Output of a DFT surrogate for known or invented materials (not simulated directly)

We ran ML-HSE06 hybrid DFT on Sn<sub>4</sub>SbAsSe<sub>2</sub> (space group P2/m, monoclinic) and found that its estimated band gap is 0.0 eV.
We ran ML-HSE06 hybrid DFT on La<sub>2</sub>CaO<sub>2</sub>F<sub>4</sub> (space group I4/mmm, tetragonal) and found that its estimated band gap is 6.2 eV.
When SrAsTeO<sub>6</sub> (space group Imm2, orthorhombic) is calculated with ML-HSE06 hybrid DFT, the estimated band gap is 0.2 eV.
When ScSrCsBr<sub>6</sub> (space group P-31c, trigonal) is calculated with ML-HSE06 hybrid DFT, the estimated band gap is 4.9 eV.
When CeTh3O8 (space group Pmmm) is calculated with ML-DD-RSH-CAM with spin-orbit coupling, the estimated band gap is 4.4 eV.
We ran ML-HSE06 hybrid DFT on InRb<sub>2</sub>O<sub>2</sub>F<sub>4</sub> (space group C2/m, monoclinic) and found that its estimated band gap is 3.3 eV.
We ran ML-GW (G0W0 from r²SCAN) on Al<sub>4</sub>Ge<sub>3</sub> (space group R-3m, rhombohedral) and found that its estimated band gap is 0.5 eV.
We ran ML-HSE06 hybrid DFT on Ti7SbBr12 (space group R-3) and found that its estimated band gap is 1.1 eV.